Machine-learning estimates, not calculations

baddeleyite-type HfO2, O vacancy defect paired with Te incorporated on the O sublattice; ML-hybrid DFT (HSE06); binding energy (positive if they attract) (Te_O(0) + v_O(+1) → Te_O–v_O(+1)): 1.31 eV
α-Al2O3 [R-3c], Fe on Al's site next to interstitial Li; ML-estimated hybrid DFT (HSE06); binding energy (positive if they attract) (Fe_Al(+1) + Li_i(+1) → Fe_Al–Li_i(+2)): -0.29 eV